compound	space group	functional	C_abs/V of a small sphere in water (700–1350 nm) [μm²/μm³]
Rh₅Sc₄Zr	P4/mmm, no. 123	ML-r²SCAN	6.25
Mg2CGa2	C2/m	ML-r²SCAN	5.80
Cs3KTe3C25	R-3	ML-r²SCAN	15.3
AlMn₂Os	F4̄3m, no. 216	ML-r²SCAN	4.30
Mn₃MoNbP₅	Pmn2₁, no. 31	ML-r²SCAN	4.54
Ag₄Al₃Sr₂	Fmmm, no. 69	ML-r²SCAN	4.46
BaBi₂Pt	Cmcm, no. 63	ML-r2SCAN+rVV10	7.05
Cu₂PPd₂	Ccc2, no. 37	ML-r²SCAN	5.88
Sc12SnBi10SeO10	Amm2	ML-r²SCAN	6.16
AgAu₂Ga₄Y₁₅Zn₂	P3m1, no. 156	ML-r²SCAN	5.32
AsOPt₅	P4/mmm, no. 123	ML-r²SCAN	3.85
In₂LaPdPt	P4/nmm, no. 129	ML-r²SCAN	5.95
Y2In3Mn3	Pmmm	ML-r²SCAN	4.92
Pd₉Sb₂Ti	P4/mmm, no. 123	ML-r²SCAN	3.50
Mo₂Sc₂Zn	Cmmm, no. 65	ML-r²SCAN	4.80
Nb₆VW₅	P3m1, no. 156	ML-r²SCAN	4.07